Ta(110) bonded to Ti-terminated CaTiO3(010) by ML-r2SCAN+rVV10 with HSE06 band edges -> n-type barrier height 0.28 eV
Ru(0001) bonded to PbWO4(101) by ML-r2SCAN+rVV10 with HSE06 band edges -> n-type barrier height 1.79 eV
Nb(110) on Sc2Si2O7(110) (thortveitite structure) by ML-r2SCAN+rVV10 with HSE06 band edges -> n-type barrier height 1.55 eV
Na(110) bonded to AlN(11−20) by ML-r2SCAN+rVV10 with HSE06 band edges -> n-type barrier height 2.30 eV
Sb(0001) on LaAlO3(10−14) (rhombohedral perovskite structure) by ML-r2SCAN+rVV10 with HSE06 band edges -> n-type barrier height 2.03 eV
Au(111) on LiGaO2(100) (β-NaFeO2 structure) by ML-r2SCAN+rVV10 with HSE06 band edges -> n-type barrier height 2.41 eV
Cu(111) bonded to Hf-terminated SrHfO3(010) by ML-r2SCAN+rVV10 with HSE06 band edges -> n-type barrier height 2.58 eV
Sr(001) bonded to YTaO4(010) by ML-r2SCAN+rVV10 with HSE06 band edges -> n-type barrier height 0.57 eV
Ag(001) bonded to Li3PO4(010) by ML-r2SCAN+rVV10 with HSE06 band edges -> n-type barrier height 4.30 eV
Co(0001) on BaO-ended BaTiO3(001) (cubic perovskite structure) by ML-r2SCAN+rVV10 with HSE06 band edges -> n-type barrier height 1.38 eV
NiAl(110) bonded to SrSnO3(001) by ML-r2SCAN+rVV10 with HSE06 band edges -> n-type barrier height 0.08 eV
Au(111) bonded to AlPO4(10−12) by ML-r2SCAN+rVV10 with HSE06 band edges -> n-type barrier height 3.43 eV
Tl(0001) bonded to TeO2(100) by ML-r2SCAN+rVV10 with HSE06 band edges -> n-type barrier height 1.50 eV
Ag(001) bonded to Al-terminated LiAlO2(101) by ML-r2SCAN+rVV10 with HSE06 band edges -> n-type barrier height 3.25 eV
Ru(0001) bonded to LiYF4(112) by ML-r2SCAN+rVV10 with HSE06 band edges -> n-type barrier height 4.23 eV
Cu3Au(111) bonded to ZnGa2O4(001) by ML-r2SCAN+rVV10 with HSE06 band edges -> n-type barrier height 1.29 eV
Rh(001) bonded to La2SiO5(−101) by ML-r2SCAN+rVV10 with HSE06 band edges -> n-type barrier height 3.17 eV
Au(111) bonded to LaInO3(010) by ML-r2SCAN+rVV10 with HSE06 band edges -> n-type barrier height 2.62 eV
V(110) bonded to LiYF4(112) by ML-r2SCAN+rVV10 with HSE06 band edges -> n-type barrier height 3.50 eV
Ni(111) bonded to LaScO3(010) by ML-r2SCAN+rVV10 with HSE06 band edges -> n-type barrier height 3.24 eV
CuAu(101) on KTaO3(110) (cubic perovskite structure) by ML-r2SCAN+rVV10 with HSE06 band edges -> n-type barrier height -0.17 eV
TiN(001) bonded to Sc2Si2O7(110) by ML-r2SCAN+rVV10 with HSE06 band edges -> n-type barrier height 1.25 eV
Mo(110) bonded to CaO(110) by ML-r2SCAN+rVV10 with HSE06 band edges -> n-type barrier height 1.54 eV
TiAl(101) bonded to WO3(010) by ML-r2SCAN+rVV10 with HSE06 band edges -> n-type barrier height -0.15 eV
Mo(110) bonded to diamond-type C(110) by ML-r2SCAN+rVV10 with HSE06 band edges -> n-type barrier height 4.14 eV
Pt(001) bonded to YF3(111) by ML-r2SCAN+rVV10 with HSE06 band edges -> n-type barrier height 5.18 eV
Co(0001) bonded to KBr(001) by ML-r2SCAN+rVV10 with HSE06 band edges -> n-type barrier height 2.26 eV
Al(111) bonded to SrMoO4(001) by ML-r2SCAN+rVV10 with HSE06 band edges -> n-type barrier height 0.58 eV
Cu(111) bonded to BaO(110) by ML-r2SCAN+rVV10 with HSE06 band edges -> n-type barrier height 0.96 eV
Co(0001) on Si2N2O(010) (sinoite structure) by ML-r2SCAN+rVV10 with HSE06 band edges -> n-type barrier height 4.12 eV
Mo(110) bonded to BaO-terminated BaZrO3(001) by ML-r2SCAN+rVV10 with HSE06 band edges -> n-type barrier height 1.01 eV
K(110) bonded to ZnTiO3(10−14) by ML-r2SCAN+rVV10 with HSE06 band edges -> n-type barrier height 0.57 eV